Neural-network predictions for materials that may not exist

We ran ML-r2SCAN meta-GGA on palladium rhodium telluride (PdRh2Te4) in C2/m and found that its predicted energy gap is 0.00 eV. We ran ML-r2SCAN+rVV10 on ZnAl2O4(100) [Fd-3m] on CaS(100) [Fm-3m] (remark: this method failed a lab check) and found that its work of separation per unit area is 1.61 J/m². We ran ML-r2SCAN and r2SCAN+rVV10 on SrLaCuTe2Se in Cmcm and found that its ion-clamped dielectric constant is 7.81. We ran ML-r2SCAN+rVV10 with HSE06 band edges on SnS monolayer contacted by HfTe2 (remark: this method failed a lab check) and found that its ΦBn is 1.73 eV. We ran ML-r2SCAN meta-GGA on amorphous hafnium boron oxynitride (B/(Hf+B) = 0.42, N/(N+O) = 0.31) (remark: a learned potential made the glass) and found that its static relative permittivity is 15.1. We ran ML-r2SCAN and r2SCAN+rVV10 on Li5MgSbTe2 in P-3m1 and found that its ion-clamped dielectric constant is 6.17. When hafnium titanium oxide (Hf2TiO6) in P2_1/c is calculated with ML-r2SCAN+rVV10, the hole effective mass mp* is 2.92 m_0. We ran ML-r2SCAN+rVV10 on β-gallia-structured Ga2O3(010) with a W(110) overlayer (remark: this method failed a lab check) and found that its interface separation energy is 3.05 J/m².